Rough figures, taken from calculations and perturbed at random

We ran approximate HSE06 hybrid DFT on the complex formed by Ta at the Hf position and Sr at the Hf position in monoclinic hafnium oxide and found that its binding energy (positive if they attract) (Sr_Hf(-1) + Ta_Hf(+1) → Sr_Hf–Ta_Hf(0)) is 0.32 eV.